Estimates, from a fitted model

ML-estimated enthalpy of formation [eV/atom]
InMn2Ti (Fm-3m) is -0.22
Bi2CaS4 is -0.88
Sn4Tl2Te7 is -0.29
K4PH is -0.35